Machine-learning estimates, not calculations

## cubic Cu₂O in Pn3̄m, Sn incorporated on the Cu sublattice paired with Si incorporated on the O sublattice
ML-predicted HSE06 hybrid DFT results
remark: shallow levels aren't counted
trap level Et − Ev (0/+1): 1.63 eV

## WC-type TaN, vacancy-assisted diffusion of substitutional S on Ta sites
ML-r2SCAN meta-GGA results
migration barrier: 3.86 eV

## SiC in F-43m, Fe migration by the interstitial mechanism, 3C, charge +1
surrogate r2SCAN meta-GGA results
migration barrier: 2.24 eV

## monoclinic ZrHfO₄ in Pc, Zr self-interstitial paired with Zn incorporated on the Hf sublattice, ordered alloy structure
ML-HSE06 hybrid DFT results
Eb (energy cost of separating the pair) for neutral defects: 8.56 eV

## monoclinic ZrO₂, Cr hopping between interstitial positions, q=+1
ML-predicted r2SCAN meta-GGA results
migration barrier: 2.74 eV

## 2H-WSe₂ in P6₃/mmc, C at an interstitial site paired with Zr incorporated on the W sublattice
ML-HSE06 hybrid DFT results
Eb (energy cost of separating the pair) for Fermi level at the conduction band minimum: 0.93 eV

## Si2N2O in Cmc21, Ti on Si's site next to interstitial Cl
ML-HSE06 hybrid DFT results
Eb (energy cost of separating the pair) for neutral defects: 0.87 eV

## α-quartz SiO2 in P3221, interstitial Cu next to interstitial vanadium (V, which isn't a vacancy)
surrogate HSE06 hybrid DFT results
Eb (energy cost of separating the pair) for Cuᵢ[+2] + vanadiumᵢ[+2] ⇌ (Cuᵢ-vanadiumᵢ)[+4]: -2.08 eV

## cubic C in Fd3̄m, Ni at an interstitial site paired with substitutional Al
estimated HSE06 hybrid DFT results
Eb (energy cost of separating the pair) for Al_{C}[-1] + Niᵢ[+1] ⇌ (Al_{C}-Niᵢ)[0]: 1.91 eV

## GaAs, Co at an interstitial site paired with an As monovacancy
ML-predicted HSE06 hybrid DFT results
remark: shallow levels aren't counted
trap depth Ec − Et (0/+2): 0.99 eV

## InGaZnO4 in P2/m, Mg on Zn's site next to interstitial H, an ordered alloy
ML-estimated HSE06 hybrid DFT results
Eb (energy cost of separating the pair) for Mg_{Zn}[0] + Hᵢ[+1] ⇌ (Mg_{Zn}-Hᵢ)[+1]: 0.03 eV

## rhombohedral AlLaO₃ in R3̄c, Li at an interstitial site paired with Ga incorporated on the La sublattice
ML-predicted HSE06 hybrid DFT results
Eb (energy cost of separating the pair) for Ga_{La}[+2] + Liᵢ[+1] ⇌ (Ga_{La}-Liᵢ)[+3]: 0.38 eV